Approximate values from a learned model for known or invented materials (not simulated directly):

RbTl3U3S8 in P2_1 by ML-r2SCAN+rVV10 -> mean electron mass 7 m_e
Mn2Sc3V(PO4)6 in P1 by ML-r2SCAN+U -> mean electron mass 30 m_e
K2Na2ZrTiS3O3 in P-1 by ML-r2SCAN meta-GGA -> mean electron mass 4 m_e
RaY2Mo4O16 in C2/c by ML-r2SCAN meta-GGA -> mean electron mass 7 m_e
ZnScGaS4 in I-4 by ML-r2SCAN meta-GGA -> mean electron mass 1.7 m_e
SiGeH2O3 in Cc by ML-r2SCAN+U -> mean electron mass 1.4 m_e
Rb2K2BeAs2 in R-3m by ML-r2SCAN+rVV10 -> mean electron mass 0.3 m_e
Rb3LaZrTl3IO10 in P-1 by ML-r2SCAN meta-GGA -> mean electron mass 0.7 m_e